These calculated values have been blurred a little, so none is exact.

In this work, the binding energy (positive if they attract) (between neutral defects) for the Sb–Sb complex (Sb_Ge–Sb_Ge) in Ge (germanium) at the approximate HSE06 level is about -0.2 eV.
The approximate HSE06 value of the binding energy (positive if they attract) (between neutral defects) for the Si–P complex (Si_C–P_C) in cubic C (carbon) (Fd-3m) is -1.76 eV.
Evaluating the binding energy (positive if they attract) (between neutral defects) for the vacancy–N complex (Va_B–N_B) in hexagonal boron nitride (remark: v_B can rearrange into a lower defect) with approximate HSE06 gives 2.51 eV.
We report the approximate HSE06 binding energy (positive if they attract) (between neutral defects) for Ge on Ga's site next to interstitial H in β-Ga2O3 (C2/m) as about 0.23 eV.
For the vacancy–W complex (Va_S–W_Mo) in molybdenite (molybdenum disulphide) (P63/mmc), the binding energy (positive if they attract) (between neutral defects) at the approximate HSE06 level of theory is 0.38 eV.
We consider the vacancy–Hf complex (Va_O–Hf_Al) in theta-aluminum oxide, for which the approximate HSE06 binding energy (positive if they attract) (between neutral defects) is about 0.97 eV.
